Machine-learned estimates follow: all values approximate what the named method would give, and none is a calculation or measurement. Some random noise has been added.

Evaluating the relaxed film-substrate work of separation for the Pd(111)-on-X2 oxyorthosilicate-type Y2SiO5(001) interface carrying 8.3 N atoms per square nanometre (remark: not checked against measurements) with estimated r2SCAN gives 0.26 J/m².
When an interface holding N at a coverage of 0.23 ML between Au(111) and Nb-ended aluminium diboride-type NbB2(0001) (remark: not checked against measurements) is treated with estimated r2SCAN, the interfacial work of separation is about 2.01 J/m2.
Estimated r2SCAN+rVV10 | Au(001) bonded to zircon-type HfSiO4(100) with Cl at 0.67 monolayer coverage in between (remark: this method failed a lab check: a work of adhesion's change between two substrates) | relaxed adhesion energy (work per area to split the interface, minimized over which surface keeps the impurity) | 0.4 J/m2
Checked the estimated r2SCAN+rVV10 work of separation for Bi(0001) deposited over 1.43 ML of Si on NiSi(111) (MnP structure) (remark: this method has passed no lab check, and failed one on pairs that react) and got 1.0 J/m².
In estimated r2SCAN+rVV10, the work of adhesion (energy per area to part the interface into relaxed surfaces, leaving the impurity where the energy is lower) associated with the Sn(100)/Hf-ended SrHfO3(101) (orthorhombic perovskite structure) boundary decorated with 3.0 atoms of S per square nanometre (remark: this method failed a lab check: a work of adhesion's change between two substrates) is about 0.9 J/m².
